Compound & Symmetry & System & Theory & Remark & Result \\
\hline
ScRh₉Si₂ & I4₁/amd & (210) face & an ML model of the study of adsorption in HSE06+D4 (starting from r2SCAN's structures) & - & ΔE_ads(H₂O) at the HSE06-D4 level -0.98 eV \\
glassy Al₀.₄₅Si₀.₃₃La₀.₂₂O₁.₃₄N₀.₂₂ & - & - & an ML model of a learned potential & - & mass density (ρ) 3.73 g/cm³ \\
film of ruthenium(101̄0) on IGZO(112̄0) & - & - & ML-r2SCAN+rVV10 with HSE06 band edges & this method failed a lab check & electron Schottky barrier 0.20 eV \\
tin telluride (100)/tin selenide (010) (Cmcm) & - & - & ML-r2SCAN+rVV10 with HSE06 band edges & - & Ev(SnTe) - Ev(SnSe) 0.40 eV \\
KNaV4O9·2H2O & C2/c & - & ML-r2SCAN+U & - & predicted energy gap 1.65 eV \\
ScTa5C6 & C2/m & (10-1) surface & ML-r2SCAN meta-GGA & - & H₂O adsorption energy (r2SCAN) -0.73 eV \\
Ga₀.₈₇₅In₀.₁₂₅As/Al₀.₅₆₂₅Ga₀.₄₃₇₅As₀.₆₈₇₅Sb₀.₃₁₂₅ heterojunction, coherently strained to (110)-oriented Ge & - & - & ML-HSE06 + SOC & this method failed a lab check & Ev(In₀.₁₂₅Ga₀.₈₇₅As) - Ev(Al₀.₅₆₂₅Ga₀.₄₃₇₅As₀.₆₈₇₅Sb₀.₃₁₂₅) -0.16 eV \\
calcium dioxide (CaO₂) & Pa3̄ & - & ML-r2SCAN meta-GGA & - & mh* 3.4 m_e \\
BaSrCu₄V₄O₁₆ & I4̄2d & vanadium on the Ba site, Δμ at the growth limit of lowest defect ΔHf & ML-r2SCAN with HSE06 band edges & further charges may be stable & defect formation energy E^f for a mid-gap Fermi level 2.34 eV \\
NbOF & P63mc & - & ML-r2SCAN+rVV10 & - & compression modulus 90 GPa \\
Fr₄ZrO₄ & P1̄ & Oᵢ & ML-r2SCAN with HSE06 band edges & further charges may be stable & (1+/0) donor level above the valence band 0.41 eV \\
Ca6MnO8 & Fm-3m & - & ML-r2SCAN meta-GGA & - & effective mass of electrons 1.30 m_e \\